Approximate values: calculated results with some random noise added.

We consider diffusion of the Mn_Ta-V_Ta complex in bcc tantalum, for which the approximate DFT (r2SCAN) activation energy for diffusion is 4.14 eV.
Density functional theory with approximate r2SCAN+rVV10 with HSE06 band edges puts the hole barrier from SnS2 into SnS for SnS on SnS2 (remark: unreliable, as it has next to no gap; this method failed a lab check: barrier for holes) at about -2.49 eV.
For the interfacial segregation energy relative to bulk Si0.75Ge0.25 for substitutional Pb on Ge or Si sites at the Si/Si0.75Ge0.25(001) heterointerface (0.83 x 10^14 cm^-2) (remark: the alloy is an ordered stand-in), the approximate DFT (r2SCAN) value is about -0.03 eV.
For the hole barrier from PtS2 into SnS of SnS on PtS2 (remark: this method failed a lab check: barrier for holes), approximate r2SCAN+rVV10 with HSE06 band edges yields about -1.78 eV.
